A fitted model's guesses for possibly hypothetical materials (not simulated directly):

Task: estimate the ML-r2SCANh result for triclinic Ga₂TaO₅ [P1] (remark: without LO-TO splitting).
Answer: top optical phonon 897 cm-1

Task: estimate the ML-PBEsol+U result for tetragonal Sc₂TiMnPbO₉ [P4₂/mnm] (remark: without LO-TO splitting).
Answer: top optical phonon 750 cm-1

Q: What does ML-r²SCAN give for orthorhombic CaBe₂Si₂O₇ [Pmn2₁] (remark: without LO-TO splitting)?
A: The top optical phonon is 1121 cm-1.

Task: estimate the ML-r²SCAN result for trigonal Rb₅MgSbO₆ [P-31c] (remark: without LO-TO splitting).
Answer: top optical phonon 582 cm-1